Surrogate-model predictions for materials that may not exist:

LuW in contact with a-HfO2 was studied in ML-r²SCAN (remark: a learned potential made the glass; this method failed a lab check), where its effective work function equals 3.33 eV.
Within ML-r²SCAN, largely disordered ReTl in contact with a-ZrO2 (remark: a learned potential made the glass; this method failed a lab check) is found to have an effective work function of 4.04 eV.
Pt3La in contact with a-HfO2, with 2 O/nm² at the interface was studied in ML-r²SCAN (remark: a learned potential made the glass; this method failed a lab check), where its effective work function equals 4.53 eV.
largely disordered LuW in contact with a-HfSiO4, with 4.5 O/nm² at the interface was studied in ML-r²SCAN (remark: a learned potential made the glass; this method failed a lab check), where its effective work function equals 3.76 eV.
Within ML-r²SCAN, MnW in contact with a-Al2O3 (remark: a learned potential made the glass; this method failed a lab check) is found to have an effective work function of 4.11 eV.
Ti3Rh in contact with a-Al2O3, with 2 O/nm² at the interface was studied in ML-r²SCAN (remark: a learned potential made the glass; this method failed a lab check), where its effective work function equals 3.78 eV.
Pd3Cu in contact with a-HfO2 was studied in ML-r²SCAN (remark: a learned potential made the glass; this method failed a lab check), where its effective work function equals 4.79 eV.
crystalline RhTi on amorphous Al2O3 with 2 O/nm² between them was studied in ML-r²SCAN (remark: a learned potential made the glass; this method failed a lab check), where its effective work function equals 4.20 eV.